Machine-learning estimates, not calculations

| Compound | Symmetry | Case | Functional | Remark | Result |
|---|---|---|---|---|---|
| baddeleyite (ZrO2) | - | complex of the W_Zr substitutional defect and an interstitial Li atom at nearest-neighbour separation | surrogate HSE06 | shallow levels aren't counted | energy of the 0/-1 transition below the conduction band bottom 0.24 eV |
| theta-Al2O3 | - | 1NN complex of La substituting for Al with the Al monovacancy | ML-estimated HSE06 | - | binding energy of the complex formed via La_Al(0) + v_Al(-1) → La_Al–v_Al(-1) 1.2 eV |
| zinc-blende InP | F-43m | substitutional oxygen on the phosphorus sublattice beside an aluminum atom occupying an indium site | surrogate HSE06 | shallow levels aren't counted | thermodynamic charge transition level (+1/0) from the valence band 1.22 eV |
| zinc-blende SiGe | - | O_Si-Ru_Si complex, an ordered alloy | ML-predicted HSE06 | - | binding energy of the pair in charge state +2 0.33 eV |
| diamond cubic Si | - | nearest-neighbor pair of zinc replacing a silicon atom and fluorine in place of one silicon atom | surrogate HSE06 | shallow levels aren't counted | +1/0 thermodynamic level (from VBM) 0.8 eV |
| α-quartz SiO2 | - | one Ge atom in place of a host Si atom immediately neighbouring substitutional Sr on the Si site | ML-predicted HSE06 | - | binding energy (positive if they attract) (Ge_Si(0) + Sr_Si(-2) → Ge_Si–Sr_Si(-2)) 0.05 eV |
| wurtzite GaN | P63mc | nearest-neighbour configuration of Zr on the Ga sublattice and Sn occupying one Ga site | surrogate HSE06 | - | binding energy for E_F pinned at mid-gap -0.45 eV |
| monoclinic Ga2O3 | - | substitutional Sn on the Ga site adjacent to Mo at a site normally held by Ga | estimated HSE06 | - | charge-conserving binding energy for Mo_Ga(0) + Sn_Ga(+1) → Mo_Ga–Sn_Ga(+1) -0.03 eV |